Estimates, from a fitted model

TbZn5 is known to have a room-temperature ML-estimated melting point of 1000 K.
LaNi: ML-estimated temperature of fusion = 1036 K
Rb6NaAg2As3 | ML-estimated melting temperature | 890 K
Re: ML-estimated melting point of K0.7Cs0.3Cl
It's 879 K.
Ag4Bi9AsS17, ML-estimated melting point: 980 K (RT)